# Predictions of a model fitted to DFT (not first-principles results)

orthorhombic MgGaO₂ (Pna2₁) / ML-HSE / electronic permittivity 3.5
K0.5Na0.5SbO3/KNbO3 on Sr0.5Pb0.5Hf0.5Ti0.5O3(001) / an ML model of a dielectric-dependent hybrid with spin–orbit coupling (remark: this method failed a lab check) / hole barrier from the first layer into the second -0.5 eV
P2₁/c HfO₂(111) on Ibam Ba₂ZnBi₂(010) / ML-r2SCAN+rVV10 (remark: this method failed a lab check) / work of separation 0.7 J/m²
Hf12Zr4Ge3N5 (R-3m) / ML-r²SCAN / bulk modulus 163 GPa
tetragonal ordered ZnGe₀.₅Si₀.₅As₂ (I4̄), Fᵢ center, in the growth that favours it most / ML-r2SCAN with HSE06 band edges (remark: further charges may be stable) / formation energy with Fermi level in mid gap 1.6 eV
tetragonal KBaIn₃Sb₂P₂ (P4₂/mnm) / ML-r²SCAN / static dielectric constant 17
P2₁/c ZrO₂(111̄) with a Fm3̄m RbBr(100) overlayer / ML-r2SCAN+rVV10 with HSE06 band edges / valence offset (film less substrate) 0.4 eV
orthorhombic Sc₂WO₆ (Aea2), O vacancy diffusion, ion charge: -2, path: the easiest / ML-HSE06 on a learned potential's paths / migration barrier 0.9 eV
Mn in Co at 900 K / ML-r²SCAN / free energy of segregation to grain boundaries -0.2 eV
Ti2Al3Co8Sb2Au3 (Pm) / ML-r²SCAN / plasma frequency 2.3 eV
Ti4W8Au3 (I4/mmm) / ML-r2SCAN, quasi-harmonic to first order / mean linear thermal expansion at 300 K by r2SCAN 7 10⁻⁶/K
I4̄ Cu₂ZnSnS₄(001) with a Fd3̄m ZnGa₂O₄(111) overlayer, fit 2 / ML-r2SCAN+rVV10 with HSE06 band edges / valence offset (film less substrate) -2.2 eV